| formula | space group | system | functional | result |
|---|---|---|---|---|
| KC6HTe4Cl2·2H2O | P21/c, no. 14 | (10-2) surface, from the bulk band edges | ML-r2SCAN+rVV10 | ionisation energy 4.92 eV |
| Ba3Ga2Si4O14 | P321, no. 150 | - | ML-r2SCAN | static dielectric constant κ 9.4 |